Machine-learning estimates, not calculations

estimated r2SCAN+rVV10 gives a Pna2_1 MgGeN2(010)/Pnma Sr2Ge(001) stack a work of separation of 1.01 J/m².

estimated r2SCAN+rVV10 predicts that a Pm-3m ErMg(111)/Fd-3m Ge(111) stack (remark: this method failed a lab check: work of separation) has a work of separation of 2.65 J/m².

estimated r2SCAN+rVV10 gives a Fd-3m MgCu2(110)/I-42d CdSnP2(110) stack (remark: this method failed a lab check: work of separation) a work of separation of 2.04 J/m².

estimated r2SCAN+rVV10 gives Re(0001) on Nb-ended NbB2(0001) (aluminium diboride structure) (remark: this method has passed no lab check, and failed one on pairs that react) a work of separation of 5.62 J/m².

estimated r2SCAN+rVV10 gives a Fd-3m Si(100)/Fm-3m Mg2Ge(111) stack a work of separation of 1.33 J/m².

estimated r2SCAN+rVV10 predicts that a F-43m AlSb(100)/Pbcn Rh2S3(100) stack has a work of separation of 1.97 J/m².

estimated r2SCAN+rVV10 predicts that Fm-3m Ag(100) on R-3m RbPrSe2(10-11) (remark: this method failed a lab check: work of separation) has a work of separation of 0.53 J/m².

estimated r2SCAN+rVV10 gives a P-3m1 Co2AlSi2(0001)/Pm-3m LaSn3(100) stack a work of separation of 2.08 J/m².

estimated r2SCAN+rVV10 gives a Pnma Sb2Se3(101)/R-3m Sr2NBr(10-14) stack a work of separation of 0.72 J/m².

estimated r2SCAN+rVV10 predicts that Fd-3m LuRh2(100) on Cmcm ZrSi2(010) has a work of separation of 4.89 J/m².

estimated r2SCAN+rVV10 predicts that a Cmcm ZrSi2(010)/P6/mmm YB2(11-20) stack has a work of separation of 3.45 J/m².

estimated r2SCAN+rVV10 predicts that a F-43m AlAs(111)A/P4/mmm K2PtCl4(100) stack has a work of separation of 0.3 J/m².

estimated r2SCAN+rVV10 predicts that an I4/mcm Pt3Ge(211)/Fm-3m Cu(100) stack has a work of separation of 3.43 J/m².

estimated r2SCAN+rVV10 gives a C2/m TiO(001)/R-3m RbTmS2(10-14) stack (remark: this method failed a lab check: work of separation) a work of separation of 1.64 J/m².

estimated r2SCAN+rVV10 predicts that Im-3m Ta(110) on P63/mmc MnTe(10-12) (remark: this method failed a lab check: work of separation) has a work of separation of 2.14 J/m².

estimated r2SCAN+rVV10 gives a Fddd Sc2Se3(001)/R-3m KPrO2(10-14) stack a work of separation of 0.74 J/m².

estimated r2SCAN+rVV10 gives a P6/mmm NbAu2(11-20)/Fd-3m HfW2(100) stack a work of separation of 4.91 J/m².

estimated r2SCAN+rVV10 gives a P6_3/mmc Ru(10-11)/F-43m BeSe(100) stack (remark: this method failed a lab check: work of separation) a work of separation of 2.16 J/m².

estimated r2SCAN+rVV10 gives a Pm-3m AuZn(100)/Pnma PbBr2(001) stack (remark: this method failed a lab check: work of separation) a work of separation of 0.58 J/m².

estimated r2SCAN+rVV10 gives a Fm-3m Ni(110)/I-42d CuGaS2(110) stack (remark: this method failed a lab check: work of separation) a work of separation of 2.25 J/m².

estimated r2SCAN+rVV10 gives P4/mmm CoPt(001) on Fd-3m LaMg2(100) a work of separation of 3.68 J/m².

estimated r2SCAN+rVV10 gives a Fm-3m LaMg3(100)/C2/m Ca3V2O8(100) stack (remark: this method failed a lab check: work of separation) a work of separation of 1.25 J/m².

estimated r2SCAN+rVV10 predicts that a Fd-3m Bi2Ru2O7(100)/Fm-3m NaF(100) stack (remark: this method failed a lab check: work of separation) has a work of separation of 0.56 J/m².

estimated r2SCAN+rVV10 predicts that Co(0001) on BaWO4(001) (scheelite structure) (remark: this method failed a lab check: a work of adhesion's change between two substrates) has a work of separation of 0.76 J/m².

estimated r2SCAN+rVV10 gives a Pm-3m CoAl(110)/Fm-3m Ba2MgWO6(100) stack (remark: this method failed a lab check: work of separation) a work of separation of 1.35 J/m².

estimated r2SCAN+rVV10 gives an Im-3m Mo(110)/I-42d CuGaS2(110) stack (remark: this method failed a lab check: work of separation) a work of separation of 2.47 J/m².

estimated r2SCAN+rVV10 gives a Fm-3m Cu(111)/Pm-3m TmAu(110) stack a work of separation of 2.8 J/m².

estimated r2SCAN+rVV10 gives P4/nmm PaAs2(001) on I-4 Cu2ZnSnS4(100) (remark: this method failed a lab check: work of separation) a work of separation of 0.98 J/m².

estimated r2SCAN+rVV10 predicts that a Cmce Ga(001)/Pm-3m HfRu(110) stack has a work of separation of 3.01 J/m².

estimated r2SCAN+rVV10 gives a Pm-3m LaB6(111)/Pnnm FeAs2(010) stack (remark: this method failed a lab check: work of separation) a work of separation of 1.48 J/m².

estimated r2SCAN+rVV10 predicts that a Fm-3m NaBr(100)/I-42d MgGeAs2(110) stack has a work of separation of 0.29 J/m².

estimated r2SCAN+rVV10 predicts that a P4/mmm MnIr(110)/Pbam Y4C5(100) stack has a work of separation of 2.43 J/m².